Surrogate-model predictions

With estimated r2SCAN+rVV10, we obtain for P4/nmm TaMoN(001) on Pnma TiB(001) an ideal work of separation (W_sep) of 3.65 J/m^2.